Typical value at room temperature, ML-estimated tensile modulus of Ti0.38Nb0.62C: 510 gigapascals
The ML-estimated direct energy gap associated with CsHoO2 is 4.67 eV.
Parameter used for KCa2As3O10 [P4/mmm] — ML-estimated lattice constant c: 16.92 ångströms
Ti3CCu possesses an ML-estimated shear modulus of 92 GPa.